Estimated by a model fitted to DFT

compound; space group; case; theory; remark; result
α-Al2O3; R-3c; Ga–Cl complex (GaO–ClO); surrogate HSE06; -; binding energy (Cl_O^-1 + Ga_O^-2 ⇌ (Cl_O-Ga_O)^-3, positive means attraction) 0.96 eV
ferroelectric orthorhombic HfO2; -; P–Mn complex (PHf–MnHf); ML-HSE06; -; binding energy (Fermi level in the middle of the gap, positive means attraction) 0.64 eV
beta-Si3N4; -; Cd–Ba complex (CdSi–BaSi); estimated HSE06; -; binding energy (Ba_Si^-1 + Cd_Si^-2 ⇌ (Ba_Si-Cd_Si)^-3, positive means attraction) -0.25 eV
diamond cubic Si; -; C–Ag complex (CSi–AgSi); estimated HSE06; -; binding energy (neutral pair from neutral constituents, positive means attraction) 0.77 eV
4H-SiC; -; diffusion of interstitial Fe, triply positive; ML-estimated r2SCAN; -; migration barrier 2.74 eV
monoclinic InGaZnO4; P2/m; W–Re complex (WZn–ReZn), an ordered alloy; estimated HSE06; shallow levels aren't counted; (+7/+6) charge transition level above the VBM 0.95 eV
alpha-quartz SiO2; P3221; I on O's site next to N on O's site; ML-predicted HSE06; shallow levels aren't counted; (0/−1) charge transition level below the CBM 0.57 eV
cubic In2O3; -; N–Fe complex (N_i–Fe_In); ML-HSE06; shallow levels aren't counted; (+1/0) charge transition level above the VBM 1.85 eV